{"compound": "Au1 Co1 Si1 Zn1", "space_group": "Pmmm", "method": "ML-r²SCAN", "daylight transmission at 10 nm thickness [%]": 24.0}